Predictions of a model fitted to DFT for known or invented materials (not simulated directly).

| Compound | Space group | Case | Functional | Result |
|---|---|---|---|---|
| Sm3CuSnS7 | P63 | - | ML-r2SCAN+rVV10 | mean lattice thermal conductivity with one isotope of each element at 300 K by the Boltzmann equation in r2SCAN 1.52 W/(m K) |
| Li3RuH7 | P4_2/mnm | temperature: 300 | ML-r2SCAN meta-GGA | mean lattice thermal conductivity with one isotope of each element at 300 K by the Boltzmann equation in r2SCAN 3.14 W/(m K) |
| zinc orthogermanate (Zn2GeO4) | Imma | at a temperature of 300 K | ML-r2SCAN meta-GGA | isotopically pure lattice thermal conductivity 10.1 W/(m K) |
| InAl2N3 | Cc | at a temperature of 300 K | ML-r2SCAN meta-GGA | isotopically pure lattice thermal conductivity 56 W/(m K) |
| GaSi4H3Se | P2_1/m | temperature: 300 | ML-r2SCAN+D4 | mean lattice thermal conductivity with one isotope of each element at 300 K by the Boltzmann equation in r2SCAN 7.3 W/(m K) |
| K3Al3Ga2O9 | P2_1 | at a temperature of 300 K | ML-r2SCAN meta-GGA | isotopically pure lattice thermal conductivity 1.97 W/(m K) |
| PbHg2F8 | I-42m | at 300 K | ML-r2SCAN meta-GGA | isotopically pure lattice thermal conductivity 1.07 W/(m K) |
| Rb2BeI4 | P2_1/m | - | ML-r2SCAN+rVV10 | mean lattice thermal conductivity with one isotope of each element at 300 K by the Boltzmann equation in r2SCAN 0.33 W/(m K) |
| Ga2SiAgSe5 | I-4 | at a temperature of 300 K | ML-r2SCAN+rVV10 | isotopically pure lattice thermal conductivity 1.43 W/(m K) |
| LiMgAsO4 | Imma | - | ML-r2SCAN meta-GGA | mean lattice thermal conductivity with one isotope of each element at 300 K by the Boltzmann equation in r2SCAN 13.1 W/(m K) |
| Cs3TiF7 | P4/mbm | - | ML-r2SCAN meta-GGA | mean lattice thermal conductivity with one isotope of each element at 300 K by the Boltzmann equation in r2SCAN 0.58 W/(m K) |
| Sr3Zn17O20 | Pmm2 | temperature: 300 | ML-r2SCAN meta-GGA | mean lattice thermal conductivity with one isotope of each element at 300 K by the Boltzmann equation in r2SCAN 4.4 W/(m K) |